Predictions of a model fitted to DFT for real and hypothetical materials (not simulated directly):

[ML-r2SCAN with HSE06 band edges] CaHfS3 in Pnma, As on S's site, in the growth that favours it most (remark: further charges may be stable): formation energy with Fermi level in mid gap = 1.5 eV
[ML-r2SCAN+U and HSE06] FeTlP3O9 in Cmcm: electronic permittivity = 2.7
[ML-r2SCAN with hybrid band edges] InAs–a-Er0.7Si0.3O1.65 interface (remark: a learned potential made the glass; this method failed a lab check; 4f levels left out): electron barrier = 3.7 eV
[ML-r²SCAN] BaV2P2 in I4/mmm: plasma frequency = 2.6 eV
[ML-r2SCAN with HSE06 band edges] ZnTiAsP in I212121, As vacancy (remark: further charges may be stable): transition level above valence band (+1/0) = 0.7 eV
[ML-r²SCAN] manganese titanium niobium nitride Mn2Ti7Nb2N9 in I4/mmm: plasma energy in r2SCAN = 4.6 eV
[ML-GGA-PBEsol] Hf36LiSn18P17 in P-3m1: shear modulus = 51 GPa
[ML-HSE06 + SOC] AlGaN (Al fraction 0.0625)/Mg0.3125Cd0.1875Zn0.5O heterojunction, strained to ZnO (10−10) (remark: this method failed a lab check): electron barrier from the first layer into the second = -0.4 eV
[ML-r²SCAN] Ta-Ru-W compound TaRu5W2 in Pmm2: shear modulus = 142 GPa
[ML-HSE] La2Te2S in Cmc21: estimated band gap = 1.5 eV
[ML-r2SCAN+rVV10] a-Sb48Ti14Se38 (remark: a learned potential made the glass): formation energy = -0.3 eV/atom
[ML-r2SCAN with HSE06 band edges] Ra2Sc2B4O11 in C2/c, boron vacancy defect, defect formation energy minimized over growth conditions (remark: further charges may be stable): formation energy with Fermi level in mid gap = 2.6 eV
[ML-r²SCAN] ordered CsBa0.5Ca0.5Br3 in P21/c, (001)-oriented surface: surface energy = 0.2 J/m²
[an ML model of a dielectric-dependent hybrid + SOC] Ba0.5Pb0.5Hf0.25Ge0.75O3/KTaO3 heterojunction, strained to SrTiO3 (001) (remark: this method failed a lab check): hole barrier from the first layer into the second = 0.8 eV
[ML-HSE] lithium niobium chloride Li2NbCl6 in P4/mnc: estimated band gap = 1.7 eV
[ML-r2SCAN+rVV10] SiGeP40Pt18 in P-1 (remark: without LO-TO splitting): top optical phonon = 527 cm⁻¹
[ML-HSE] Zn6Rb3Ge7As4 in F-43m: estimated band gap = 0.0 eV
[ML-r²SCAN] nickel oxide NiO2 in Fd-3m, (100)-oriented surface, from the bulk band edges: ionization potential = 7.5 eV
[ML-r2SCAN+rVV10] V9BeLiSi3B in P1: bulk modulus = 178 GPa
[ML-HSE] a-Si21Ge16Sb18S45 (remark: a learned potential made the glass): estimated gap without tail states = 2.1 eV
[ML-DFT-LDA] vanadium copper silicide VCuSi in P4/nmm: energy of formation = -0.4 eV per atom
[ML-HSE06 + SOC] AlGaSb (Al fraction 0.875)/GaSb heterojunction, strained to GaSb (001) (remark: this method failed a lab check): electron barrier from the first layer into the second = -0.4 eV
[ML-HSE] strontium gallium oxide SrGa2O4 in P21/c, yttrium incorporated on the strontium sublattice (remark: further charges may be stable): transition level above valence band (+1/0) = 4.8 eV
[ML-r²SCAN] LiPd4Bi in C2/m: shear modulus = 28 GPa
[ML-r2SCAN with HSE06's shift] amorphous 56.4ZrO2–33.1HfO2–10.5Ta2O5 (mol%) (remark: a learned potential made the glass; this method failed a lab check): estimated Tauc gap = 4.9 eV
[ML-r2SCAN with HSE06 band edges] Tb/c-BN(110) Schottky contact (remark: this method failed a lab check; 4f levels left out): electron barrier = 2.9 eV
[ML-r2SCAN with hybrid band edges] SiGe3–a-La0.8Ti0.2O1.6 interface (remark: a learned potential made the glass; this method failed a lab check): electron barrier = 2.5 eV
[ML-r2SCAN+rVV10] amorphous 63.7ZnO–24.6GeO2–11.7Nb2O5 (mol%) (remark: a learned potential made the glass): Young's modulus = 82 GPa
[ML-r2SCAN+rVV10] Sr(10-10)/ZrSi2(021) junction (remark: this method failed a lab check): work of separation = 1.9 J/m²
[ML-HSE] Ta3SCl7 in P3m1, selenium incorporated on the chlorine sublattice (remark: further charges may be stable): transition level above valence band (0/-1) = 1.0 eV
[ML-r2SCAN with HSE06's shift] a-Y19Te81 (remark: a learned potential made the glass; this method failed a lab check): estimated Tauc gap = 0.9 eV
[ML-r²SCAN] FrZrAu4Si4 in P4/mmm: bulk modulus = 81 GPa